According to ML-r2SCAN+rVV10 shifted to the HSE06 gap, Si12H16N2O4Se in Cm has a birefringence in the long-wavelength limit of 0.09.